At the ML-r²SCAN+rVV10 level, the VAgP2Se6 homobilayer (remark: this method failed a lab check) shows a work of separation of 0.263 J m-2.
At the ML-r²SCAN level, Ga2AsSb(001) contacted by Y5Si3 shows an areal energy density of the interface of -0.94 J m-2.